Machine-learning estimates, not calculations

## monoclinic HfO2 (space group P2_1/c, monoclinic), Te_O–Ta_Hf complex
ML-estimated HSE06 results
binding energy E_b ((Ta_Hf-Te_O)′′′ from Ta_Hf′ + Te_O′′, > 0 is attractive): 0.84 eV

## CSi (space group P6_3mc, hexagonal), Zr interstitial migration, 4H, charge state +2
ML-predicted r²SCAN results
migration barrier: 2.25 eV